Read every value below as a machine-learned estimate of what the stated method would give, not as a calculation or measurement. Some random noise has been added.

Within surrogate r2SCAN+rVV10, the work of adhesion (energy per area to part the interface into relaxed surfaces, leaving the impurity where the energy is lower) for a layer of Rh(001) on a substrate of orthorhombic perovskite-structured CaTiO₃(100) with 8.6e14 B atoms per square centimetre sandwiched between them (remark: this method failed a lab check: a work of adhesion's change between two substrates) comes to 2.1 J/m².
Method: surrogate r2SCAN+rVV10; property: impurity-modified work of separation; structure: the NiAl(110)/FeB-structured TiB(101) interface after the addition of a sheet density of 2.9e14 Zr atoms per cm² (remark: this method has passed no lab check, and failed one on pairs that react); value: about 3.0 J/m².
The work of separation (relaxed separated slabs minus the joined interface, per unit area, with the impurity on its preferred side) for an overlayer of Mg(0001) on rock salt-structured MgO(001) with Cl at 0.89 monolayer coverage at the buried interface (remark: this method failed a lab check: a work of adhesion's change between two substrates), according to surrogate r2SCAN+rVV10, is 0.5 J/m².
For the interface between Cd(0001) and litharge-structured SnO(001) containing 6.1 atoms/nm² of H (remark: this method failed a lab check: a work of adhesion's change between two substrates), surrogate r2SCAN+rVV10 gives the work of adhesion (energy per area to part the interface into relaxed surfaces, leaving the impurity where the energy is lower) as 0.4 J/m².
Within the surrogate r²SCAN approximation, the work of separation (relaxed separated slabs minus the joined interface, per unit area, with the impurity on its preferred side) for the Sn(100)-on-rutile-structured SnO₂(101) interface carrying Si at a dose of 1.8e14 cm^-2 (remark: not checked against measurements) takes the value 0.1 J/m².
Within the surrogate r2SCAN+rVV10 approximation, the relaxed work of separation for a layer of W(110) on a substrate of rock salt-structured NbN(110) with 0.67 ML of H sandwiched between them (remark: this method has passed no lab check, and failed one on pairs that react) takes the value about 2.95 J/m².
